| Crystal | Space group | System | Method | Remark | Formation energy with Fermi level in mid gap [eV] |
|---|---|---|---|---|---|
| BiBaO₃ | No. 148 | fluorine incorporated on the oxygen sublattice, in the growth that favours it most | ML-r2SCAN with HSE06 band edges | further charges may be stable | 0.6 |
| AgAlS2 | P-4m2 | Pt on Ag's site, in the growth that favours it most | ML-r2SCAN with HSE06 band edges | further charges may be stable | 1.5 |